# A fitted model's guesses for real and hypothetical materials (not simulated directly)

Formula; Symmetry; System; Functional; Remark; Result
interface of CaSnO₃ with YScO₃, pseudomorphic on Sr₀.₅Ca₀.₅HfO₃(001); -; -; an ML model of a dielectric-dependent hybrid+SOC; this method failed a lab check; electron barrier from the first layer into the second 2.73 eV
HfMg3TiAgBi4; Cmm2; -; ML-r²SCAN+rVV10; -; plasma frequency 2.29 eV
NbPt–Al₂O₃ interface; -; -; ML-r2SCAN meta-GGA; "a learned potential made the glass; this method failed a lab check"; effective work function 4.37 eV
Cs₇K₆Zn₃As₂Cl₂₅; P1; -; ML-r²SCAN+rVV10; -; formation energy -1.86 eV/atom
Lu₂RuSb; P4/mmm; -; ML-r2SCAN meta-GGA; -; formation energy -0.70 eV/atom
Ba₃SnO₅; P4/ncc; Ba diffusion via vacancies, ion charge: 3, path: the easiest; ML-r²SCAN on a learned potential's paths; -; migration barrier 1.20 eV
Zr₅Te₄(100) [I4/m]/Ta₃N₅(001) [Cmcm] junction; -; -; ML-r²SCAN+rVV10; this method failed a lab check; work of separation 1.19 J/m²
NbPd3 on CdZnTe2(110); -; -; ML-r2SCAN meta-GGA; -; interface energy 0.65 J/m²
non-crystalline Co₈₀B₉C₁₁ (at.%); -; -; ML-r2SCAN meta-GGA; a learned potential made the glass; density 8.39 g/cm³
SrCaCu₂Ga; Imm2; (001) slab; ML-r2SCAN meta-GGA; -; surface energy 0.65 J/m2
Rh alloyed with Sb (T = 750 K); -; -; ML-r2SCAN meta-GGA; -; free energy of segregation to grain boundaries -0.65 eV
GaSb(001)/TaV₂ interface; -; -; ML-r2SCAN meta-GGA; -; interface energy 0.56 J/m²
glassy (SnO₂)₀.₇₆₅(ZnO)₀.₁₃₃(HfO₂)₀.₀₈₂(Ga₂O₃)₀.₀₂; -; -; ML-r²SCAN+rVV10; a learned potential made the glass; density 6.71 g/cm³
SrGa₄(112) [I4/mmm]/KTaO₃(100) [Pm3̄m] interface; -; -; ML-r²SCAN+rVV10 with HSE06 band edges; this method failed a lab check; electron barrier -0.15 eV
C₁₂H₈AgN₂O₄; P2₁2₁2₁; -; ML-r²SCAN+rVV10; -; hole mass 10.3 m_e
CuZn(110) on V₂C(111) (ζ-Fe2N type); -; -; ML-r²SCAN+rVV10; this method failed a lab check; work of separation 2.99 J/m²